Estimates for ideal, clean interfaces

According to ML-estimated r²SCAN+rVV10, full-Heusler Co$_{2}$MnSn (110) grown on B1 NdTe (100) has a W$_{sep}$ of 1.8 J/m2. According to ML-estimated r²SCAN+rVV10, I4/mcm CuAl2(101) on R32 Ni3S2(21-31) has a W$_{sep}$ of 1.5 J/m2. At the ML-estimated r²SCAN+rVV10 level, rhombohedral CaMgC$_{2}$O$_{6}$ (10-14) grown on orthorhombic Na$_{2}$PtO$_{2}$ (001) shows a W$_{sep}$ of 0.6 J/m2. According to ML-estimated r²SCAN+rVV10, Pmmn Cu3Al(001) on R32 Ni3Se2(10-11) has a W$_{sep}$ of 1.6 J/m2. According to ML-estimated r²SCAN+rVV10, hexagonal ZrB$_{2}$ (0001) grown on orthorhombic AgCuS (010) (remark: this method failed a lab check: work of separation) has a W$_{sep}$ of 3.2 J/m2. At the ML-estimated r²SCAN+rVV10 level, CrSi2-type NbGe$_{2}$ (10-10) grown on trigonal SiO$_{2}$ (10-11) (remark: this method failed a lab check: work of separation) shows a W$_{sep}$ of 2.2 J/m2. According to ML-estimated r²SCAN+rVV10, cubic Nb$_{3}$Pt (111) grown on orthorhombic K$_{2}$Se$_{3}$ (110) (remark: this method failed a lab check: work of separation) has a W$_{sep}$ of 2.4 J/m2. According to ML-estimated r²SCAN+rVV10, trigonal Nd$_{2}$O$_{2}$Se (01-11) grown on trigonal BaMg$_{2}$Bi$_{2}$ (10-11) has a W$_{sep}$ of 0.6 J/m2. At the ML-estimated r²SCAN+rVV10 level, the cubic MgAu(110)/rhombohedral BaSnF₆(11-20) interface (remark: this method failed a lab check: work of separation) shows a W$_{sep}$ of 0.6 J/m2. At the ML-estimated r²SCAN+rVV10 level, anosovite-type Ta$_{3}$N$_{5}$ (001) grown on orthorhombic BaBr$_{2}$ (100) shows a W$_{sep}$ of 0.5 J/m2. According to ML-estimated r²SCAN+rVV10, tetragonal HfSiS (001) grown on hexagonal V$_{2}$AlC (0001) has a W$_{sep}$ of 2.8 J/m2. According to ML-estimated r²SCAN+rVV10, P-3m1 Sc2C(01-11) on Pm-3m AuZn(100) has a W$_{sep}$ of 2.7 J/m2. At the ML-estimated r²SCAN+rVV10 level, t-HfO$_{2}$ (001) grown on monoclinic SrBi$_{2}$O$_{4}$ (100) shows a W$_{sep}$ of 0.6 J/m2. At the ML-estimated r²SCAN+rVV10 level, orthorhombic BaAg$_{2}$ (011) grown on tetragonal AgGaSe$_{2}$ (101) (remark: this method failed a lab check: work of separation) shows a W$_{sep}$ of 1.1 J/m2. According to ML-estimated r²SCAN+rVV10, rhombohedral Bi (0001) grown on cubic Ir (110) has a W$_{sep}$ of 2.7 J/m2. According to ML-estimated r²SCAN+rVV10, I4/mcm Ta5Si3(110) on Pm-3m Sr3SnO(100) has a W$_{sep}$ of 2 J/m2.